Estimated by a model fitted to DFT

At the ML-HSE06 level, the Li-on-Al substitution and Ga at a site normally held by Al side by side in alpha-Al2O3 (remark: shallow levels aren't counted) shows a +2/+1 level relative to the VBM of 0.16 eV.

According to estimated HSE06, a complex of P in place of one Si atom and a Li_i interstitial in diamond cubic Si in Fd-3m (remark: shallow levels aren't counted) has an energy of the +2/0 transition above the valence band top of 0.87 eV.

At the ML-estimated HSE06 level, Ag at a site normally held by Hf paired with one I atom in place of a host O atom at nearest-neighbour distance in HfZrO4 in Pc (an ordered alloy) (remark: shallow levels aren't counted) shows a transition level for +6/+4 relative to the VBM of 0.61 eV.

At the ML-predicted HSE06 level, the nearest-neighbour configuration of F at a site normally held by P and a vacancy left by a missing P atom in zinc-blende InP (remark: shallow levels aren't counted) shows a ε(+1/0) above the valence band maximum of 1.11 eV.

According to estimated HSE06, a complex of the P-on-C substitution and Y on the C sublattice at nearest-neighbour separation in 4H-SiC in P63mc (remark: shallow levels aren't counted) has a +3/+2 level relative to the VBM of 0.39 eV.

According to ML-estimated HSE06, interstitial F next to interstitial Li in monoclinic HfO2 (remark: shallow levels aren't counted) has a +1/0 level relative to the VBM of 1.04 eV.

At the ML-HSE06 level, Ga on the Sr site paired with a Ni_Sr substitution in tetragonal SrTiO3 in I4/mcm (remark: shallow levels aren't counted) shows a location of ε(-1/-2) above the valence band edge of 3.21 eV.

At the ML-estimated HSE06 level, the La_i-O_i complex in hexagonal La2O3 (remark: shallow levels aren't counted) shows a thermodynamic charge transition level (+3/+1) from the valence band of 1.67 eV.